| compound | symmetry | case | functional | result |
|---|---|---|---|---|
| Mg4NiAg | P4/mnc | (101) surface | an ML model of the study of adsorption in HSE06 (starting from r²SCAN's structures) | E_ads of CH3 (HSE06) 0.4 eV |
| tetragonal CNZr2 | #123 | (110) surface plane | an ML model of the study of adsorption in HSE06+D4 (starting from r²SCAN's structures) | adsorption energy E_ads of OH calculated using HSE06 with the D4 dispersion correction -0.7 eV |
| La8Bi3Sb3 | C2 | (111) surface | ML-DFT (r2SCAN) | carbon adsorption energy calculated with the r²SCAN functional 1.7 eV |
| trigonal S26TaTe7Ti6 | #147 | (0001) surface plane | ML-RPBE | H adsorption energy (RPBE) 0.1 eV |